Output of a DFT surrogate for real and hypothetical materials (not first-principles results).

ML-r²SCAN+rVV10 run on amorphous La-O-N (N/(N+O) = 0.52) (remark: a learned potential made the glass) finished: modulus of elasticity = 63 GPa
ML-r²SCAN+rVV10 run on amorphous In–Ge–Te (13 at.% In, 53 at.% Ge and 34 at.% Te) (remark: a learned potential made the glass) finished: modulus of elasticity = 43.0 GPa
ML-r²SCAN+rVV10 run on amorphous BNbZrAlOx (B:Nb:Zr:Al = 38:33:18:11) (remark: a learned potential made the glass) finished: modulus of elasticity = 73 GPa
ML-DFT (r2SCAN) run on amorphous W–Al–Ti (73 at.% W, 17 at.% Al and 10 at.% Ti) (remark: a learned potential made the glass; the modulus is about 15% above a fully relaxed glass's) finished: modulus of elasticity = 200 GPa
ML-DFT (r2SCAN) run on amorphous Ni–W–B (60 at.% Ni, 24 at.% W and 16 at.% B) (remark: a learned potential made the glass; the modulus is about 15% above a fully relaxed glass's) finished: modulus of elasticity = 173 GPa
ML-r²SCAN+rVV10 run on amorphous La70Ti25Al5 oxide (remark: a learned potential made the glass) finished: modulus of elasticity = 87 GPa
ML-DFT (r2SCAN) run on amorphous Ni–B (66 at.% Ni and 34 at.% B) (remark: a learned potential made the glass; the modulus is about 15% above a fully relaxed glass's) finished: modulus of elasticity = 158 GPa
ML-r²SCAN+rVV10 run on amorphous Sn–Ga–Se (27 at.% Sn, 20 at.% Ga and 53 at.% Se) (remark: a learned potential made the glass) finished: modulus of elasticity = 29.9 GPa
ML-r²SCAN+rVV10 run on amorphous Si11Ge7Te65S17 (remark: a learned potential made the glass) finished: modulus of elasticity = 17.8 GPa
ML-r²SCAN+rVV10 run on amorphous SiAlBOx (Si:Al:B = 44:35:21) (remark: a learned potential made the glass) finished: modulus of elasticity = 69 GPa
ML-r²SCAN+rVV10 run on amorphous Fe–In–Te (33 at.% Fe, 29 at.% In and 38 at.% Te) (remark: a learned potential made the glass) finished: modulus of elasticity = 38.7 GPa
ML-r²SCAN+rVV10 run on amorphous B56Al20Mg17Si7 oxide (remark: a learned potential made the glass) finished: modulus of elasticity = 63 GPa
ML-r²SCAN+rVV10 run on amorphous ZrSrInOx (Zr:Sr:In = 46:38:16) (remark: a learned potential made the glass) finished: modulus of elasticity = 89 GPa
ML-r²SCAN+rVV10 run on amorphous C61H16Si23 at 2.053 g/cm³ (remark: a learned potential made the glass) finished: modulus of elasticity = 137 GPa
ML-DFT (r2SCAN) run on amorphous Zr–Si–P (69 at.% Zr, 19 at.% Si and 12 at.% P) (remark: a learned potential made the glass; the modulus is about 15% above a fully relaxed glass's) finished: modulus of elasticity = 124 GPa
ML-r²SCAN+rVV10 run on amorphous Ti46B31Sn23 oxide (remark: a learned potential made the glass) finished: modulus of elasticity = 98 GPa